Estimated by a model fitted to DFT

Calculations on a Si dopant on an O site adjacent to the vanadium interstitial in rhombohedral lanthanum aluminate (R-3c) with ML-HSE06 hybrid DFT (remark: shallow levels aren't counted) yield a (8+/6+) CTL below the CBM of 3.6 eV.

Calculations on the Na–Fe complex (Na$_{In}$–Fe$_{i}$) in ZB indium phosphide with ML-HSE06 hybrid DFT (remark: shallow levels aren't counted) yield a (0/-) CTL below the CBM of 0.51 eV.

With ML-estimated HSE06 hybrid DFT, we obtain for the Fe–Li complex (Fe$_{i}$–Li$_{i}$) in zinc-blende cadmium telluride (F-43m) (remark: shallow levels aren't counted) a (3+/2+) CTL below the CBM of 1.41 eV.

Calculations on the Cr–Fe complex (Cr$_{i}$–Fe$_{i}$) in beta-silicon nitride with ML-estimated HSE06 hybrid DFT (remark: shallow levels aren't counted) yield a (-/2-) CTL below the CBM of 0.44 eV.

Calculations on the W–vacancy complex (W$_{Hf}$–V$_{O}$) in o-hafnium oxide (Pca2$_1$) with ML-HSE06 hybrid DFT (remark: shallow levels aren't counted) yield a (2-/3-) CTL below the CBM of 1.05 eV.

With estimated HSE06 hybrid DFT, we obtain for the Na–Sn complex (Na$_{Si}$–Sn$_{Si}$) in orthorhombic Si$_2$N$_2$O (disilicon dinitride oxide) (Cmc2$_1$) (remark: shallow levels aren't counted) a (2-/3-) CTL below the CBM of 3.41 eV.

With ML-HSE06 hybrid DFT, we obtain for the Ag–Lu complex (Ag$_{Ge}$–Lu$_{Ge}$) in rutile germanium dioxide (P4$_2$/mnm) (remark: shallow levels aren't counted) a (2-/3-) CTL below the CBM of 1.68 eV.

With ML-HSE06 hybrid DFT, we obtain for the Zn–F complex (Zn$_{Ga}$–F$_{i}$) in zinc-blende gallium arsenide (F-43m) (remark: shallow levels aren't counted) a (0/2-) CTL below the CBM of 0.74 eV.

Calculations on the Li–Mg complex (Li$_{Sn}$–Mg$_{Sn}$) in rutile tin dioxide with ML-HSE06 hybrid DFT (remark: shallow levels aren't counted) yield a (+/0) CTL below the CBM of 2.28 eV.

With ML-predicted HSE06 hybrid DFT, we obtain for the Al–Be complex (Al$_{Sc}$–Be$_{i}$) in C-type scandium oxide (remark: shallow levels aren't counted) a (2+/0) CTL below the CBM of 1.03 eV.

Calculations on the Sb–Na complex (Sb$_{Si}$–Na$_{i}$) in low quartz (silica) with surrogate HSE06 hybrid DFT (remark: shallow levels aren't counted) yield a (0/2-) CTL below the CBM of 0.7 eV.

Calculations on Mg on Sr's site next to Si on Sr's site in tetragonal SrTiO3 (I4/mcm) with ML-HSE06 hybrid DFT (remark: shallow levels aren't counted) yield a (2+/0) CTL below the CBM of 0.34 eV.

With surrogate HSE06 hybrid DFT, we obtain for the B–N complex (B$_{Si}$–N$_{Si}$) in 4H-silicon carbide (remark: shallow levels aren't counted) a (+/0) CTL below the CBM of 3.13 eV.

With ML-HSE06 hybrid DFT, we obtain for the Al–Co complex (Al$_{Ga}$–Co$_{i}$) in wurtzite gallium nitride (remark: shallow levels aren't counted) a (2+/+) CTL below the CBM of 1.86 eV.

Calculations on Be on Y's site next to interstitial F in cubic Y2O3 (Ia-3) with estimated HSE06 hybrid DFT (remark: shallow levels aren't counted) yield a (-/2-) CTL below the CBM of 3.73 eV.

With surrogate HSE06 hybrid DFT, we obtain for Cl on O's site next to interstitial O in rutile TiO2 (P42/mnm) (remark: shallow levels aren't counted) a (5+/3+) CTL below the CBM of 2.89 eV.

With surrogate HSE06 hybrid DFT, we obtain for the Ge–Ni complex (Ge$_{La}$–Ni$_{i}$) in hexagonal lanthanum oxide (P-3m1) (remark: shallow levels aren't counted) a (2+/+) CTL below the CBM of 2.73 eV.

Calculations on S on O's site next to interstitial Cl in beta-Ga2O3 (C2/m) with ML-predicted HSE06 hybrid DFT (remark: shallow levels aren't counted) yield a (+/0) CTL below the CBM of 1.3 eV.

With surrogate HSE06 hybrid DFT, we obtain for the Ba–Ta complex (Ba$_{Zr}$–Ta$_{Zr}$) in monoclinic zirconia (P2$_1$/c) (remark: shallow levels aren't counted) a (2+/+) CTL below the CBM of 4.67 eV.

With surrogate HSE06 hybrid DFT, we obtain for the Mg–O complex (Mg$_{Mo}$–O$_{i}$) in molybdenite (molybdenum disulfide) (P6$_3$/mmc) (remark: shallow levels aren't counted) a (0/-) CTL below the CBM of 0.9 eV.

With surrogate HSE06 hybrid DFT, we obtain for the Fe–Sn complex (Fe$_{Al}$–Sn$_{Al}$) in wurtzite aluminum nitride (P6$_3$mc) (remark: shallow levels aren't counted) a (0/2-) CTL below the CBM of 0.7 eV.

With ML-estimated HSE06 hybrid DFT, we obtain for the Be–Zn complex (Be$_{In}$–Zn$_{In}$) in bixbyite indium oxide (Ia-3) (remark: shallow levels aren't counted) a (+/0) CTL below the CBM of 1.71 eV.

With surrogate HSE06 hybrid DFT, we obtain for B on Zn's site next to Mg on In's site in InGaZnO4 (P2/m) (an ordered alloy) (remark: shallow levels aren't counted) a (+/0) CTL below the CBM of 2.67 eV.

With ML-predicted HSE06 hybrid DFT, we obtain for Si on Ca's site next to interstitial F in CaF2 (Fm-3m) (remark: shallow levels aren't counted) a (-/3-) CTL below the CBM of 0.44 eV.